Surrogate-model predictions

compound & theory & remark & separation work [J/m²] \\
\hline
Pnma IrSi(101) on Pnma Ir2Si(010) & surrogate r2SCAN+rVV10 & - & 3.92 \\
α-Pt$_2$Si(101) covered by tetragonal NbTe$_4$(100) & surrogate r2SCAN+rVV10 & - & 1.2 \\
I41/amd MoB(001) on P4/nmm PaAs2(001) & surrogate r2SCAN+rVV10 & - & 2.32 \\
rock-salt LiF(100) covered by α-MoB(001) & surrogate r2SCAN+rVV10 & this method failed a lab check: work of separation & 0.29 \\